Values estimated by a neural network for known or invented materials (not calculations):

NaCl (100) (Fm-3m)/Bi2O2S (110) (Pnnm) heterostructure
functional: ML-r2SCAN+rVV10 with HSE06 band edges
valence offset (film less substrate): -2.1 eV

4H SiC(11-20) on Pa-3 RuTe2(100)
functional: ML-r2SCAN+rVV10 with HSE06 band edges
valence offset (film less substrate): -0.3 eV

RbTmS2 (0001) (R-3m)/RuSe2 (100) (Pa-3) heterostructure
functional: ML-r2SCAN+rVV10 with HSE06 band edges
remark: 4f levels left out
valence offset (film less substrate): 1.0 eV

CdSe (110) (F-43m)/CuInSe2 (101) (I-42d) heterostructure
functional: ML-r2SCAN+rVV10 with HSE06 band edges
valence offset (film less substrate): -0.6 eV

CsCl (110) (Pm-3m)/BaSnO3 (110) (Pm-3m) heterostructure
functional: ML-r2SCAN+rVV10 with HSE06 band edges
valence offset (film less substrate): -0.5 eV

SnS (100) (Pnma)/BaAl2O4 (10-10) (P6322) heterostructure, fit 2
functional: ML-r2SCAN+rVV10 with HSE06 band edges
valence offset (film less substrate): 3.2 eV

ZrO2 (100) (P42/nmc)/MgMoN2 (10-12) (P63/mmc) heterostructure
functional: ML-r2SCAN+rVV10 with HSE06 band edges
valence offset (film less substrate): -3.9 eV

Ba4As2O (101) (I4/mmm)/PrN (100) (Fm-3m) heterostructure
functional: ML-r2SCAN+rVV10 with HSE06 band edges
remark: 4f levels left out
valence offset (film less substrate): 0.2 eV

C2/c Ta2O5(110) on Cmcm SnSe(010)
functional: ML-r2SCAN+rVV10 with HSE06 band edges
valence offset (film less substrate): -3.1 eV

NiWO4 (120) (P2/c)/CaO2 (001) (I4/mmm) heterostructure
functional: ML-r2SCAN+rVV10 with HSE06 band edges
valence offset (film less substrate): -0.6 eV

Ba3As2O8 (0001) (R-3m)/KN3 (001) (I4/mcm) heterostructure
functional: ML-r2SCAN+rVV10 with HSE06 band edges
valence offset (film less substrate): 0.0 eV

RbDyS2 (10-11) (R-3m)/Ba3Nb2O8 (0001) (R-3m) heterostructure
functional: ML-r2SCAN+rVV10 with HSE06 band edges
remark: 4f levels left out
valence offset (film less substrate): 0.7 eV

Nb2O5 (001) (C2/c)/HfSe2 (0001) (P-3m1) heterostructure
functional: ML-r2SCAN+rVV10 with HSE06 band edges
valence offset (film less substrate): -3.0 eV

HfS2 (0001) (P-3m1)/Ta3N5 (001) (Cmcm) heterostructure
functional: ML-r2SCAN+rVV10 with HSE06 band edges
valence offset (film less substrate): -1.3 eV

ZnGa2Se4 (001) (I-4)/BaSnO3 (110) (Pm-3m) heterostructure, fit 2
functional: ML-r2SCAN+rVV10 with HSE06 band edges
valence offset (film less substrate): 2.2 eV

NdOCl (001) (P4/nmm)/CaMg2Bi2 (0001) (P-3m1) heterostructure
functional: ML-r2SCAN+rVV10 with HSE06 band edges
remark: 4f levels left out
valence offset (film less substrate): -5.1 eV

CaNb2O6 (010) (Pbcn)/LiC (011) (Immm) heterostructure
functional: ML-r2SCAN+rVV10 with HSE06 band edges
valence offset (film less substrate): -1.2 eV

BaS (100) (Fm-3m)/LiH (100) (Fm-3m) heterostructure
functional: ML-r2SCAN+rVV10 with HSE06 band edges
valence offset (film less substrate): -0.2 eV

CdTe (100) (F-43m)/SrZrO3 (100) (Pm-3m) heterostructure
functional: ML-r2SCAN+rVV10 with HSE06 band edges
valence offset (film less substrate): 1.9 eV

MgMoO4 (010) (C2/m)/LaP (100) (Fm-3m) heterostructure
functional: ML-r2SCAN+rVV10 with HSE06 band edges
valence offset (film less substrate): -4.1 eV

NaCl (100) (Fm-3m)/Ca2SiO4 (010) (Pnma) heterostructure
functional: ML-r2SCAN+rVV10 with HSE06 band edges
valence offset (film less substrate): -0.9 eV

SiO2 (01-11) (P3221)/Cu2CdGeTe4 (110) (I-42m) heterostructure
functional: ML-r2SCAN+rVV10 with HSE06 band edges
valence offset (film less substrate): -4.2 eV

Sr3Sn2O7 (100) (Cmcm)/CaF2 (110) (Fm-3m) heterostructure
functional: ML-r2SCAN+rVV10 with HSE06 band edges
valence offset (film less substrate): 3.2 eV

MgO (100) (Fm-3m)/NaInSe2 (01-12) (R-3m) heterostructure, fit 2
functional: ML-r2SCAN+rVV10 with HSE06 band edges
valence offset (film less substrate): 0.2 eV

Ca4As2O (001) (I4/mmm)/ScNiBi (110) (F-43m) heterostructure
functional: ML-r2SCAN+rVV10 with HSE06 band edges
valence offset (film less substrate): -1.6 eV

P-3m1 ZrS2(0001) on R-3m Al4C3(0001)
functional: ML-r2SCAN+rVV10 with HSE06 band edges
valence offset (film less substrate): -0.9 eV

F-43m AlP(110) on P63/mmc Al5C3N(0001)
functional: ML-r2SCAN+rVV10 with HSE06 band edges
valence offset (film less substrate): -0.4 eV

La2O2Se (01-11) (P-3m1)/ZrO2 (110) (Fm-3m) heterostructure
functional: ML-r2SCAN+rVV10 with HSE06 band edges
valence offset (film less substrate): 1.5 eV

InSe (0001) (P63/mmc)/Ca4As2O (101) (I4/mmm) heterostructure
functional: ML-r2SCAN+rVV10 with HSE06 band edges
valence offset (film less substrate): -1.0 eV

MgSb2O6 (100) (P42/mnm)/NdRhO3 (100) (Pnma) heterostructure
functional: ML-r2SCAN+rVV10 with HSE06 band edges
remark: 4f levels left out
valence offset (film less substrate): -1.6 eV

P4/nmm SnO(001) on I4/mmm XeF2(101), fit 3
functional: ML-r2SCAN+rVV10 with HSE06 band edges
valence offset (film less substrate): 2.6 eV

KLaO2 (10-14) (R-3m)/La2O3 (110) (Ia-3) heterostructure
functional: ML-r2SCAN+rVV10 with HSE06 band edges
valence offset (film less substrate): 0.2 eV